Ti6Ir7Ga16 in Fm-3m by ML-r²SCAN → absorption of a small sphere in water (400 to 700 nm) 14.9 μm²/μm³
Ca9Zn6InAg3 in Immm by ML-r²SCAN → absorption of a small sphere in water (400 to 700 nm) 34.3 μm²/μm³
IrBa8 in P4/mmm by ML-r²SCAN → absorption of a small sphere in water (400 to 700 nm) 39.3 μm²/μm³
NiIrAl2Si2 in P-3m1 by ML-r²SCAN → absorption of a small sphere in water (400 to 700 nm) 16.1 μm²/μm³
La4CoGa12 in Im-3m by ML-r²SCAN → absorption of a small sphere in water (400 to 700 nm) 12.4 μm²/μm³
Y2Pd3Ir3B4 in P2/m by ML-r²SCAN → absorption of a small sphere in water (400 to 700 nm) 16.9 μm²/μm³
V3Se4 in C2/m by ML-r²SCAN → absorption of a small sphere in water (400 to 700 nm) 8.74 μm²/μm³
Y3BiTe2 in Immm by ML-r2SCAN+rVV10 → absorption of a small sphere in water (400 to 700 nm) 13.2 μm²/μm³
Ni9Zn2Ge in P4/mmm by ML-r²SCAN → absorption of a small sphere in water (400 to 700 nm) 17.7 μm²/μm³
Ga2Mg3Hf2 in Cmmm by ML-r²SCAN → absorption of a small sphere in water (400 to 700 nm) 12.7 μm²/μm³
In2GeBi in Pmc21 by ML-r²SCAN → absorption of a small sphere in water (400 to 700 nm) 8.38 μm²/μm³
Ti3MoPt in Cmcm by ML-r²SCAN → absorption of a small sphere in water (400 to 700 nm) 10.2 μm²/μm³